Q: What does ML-r2SCAN give for the (010) surface of Sr2Gd4SbO8 (P1)?
A: The surface energy is 0.81 J/m2.

Task: estimate the ML-r2SCAN with HSE06 band edges result for diamond (111) with a HfPt₃ overlayer (remark: this method failed a lab check).
Answer: electron barrier 4.27 eV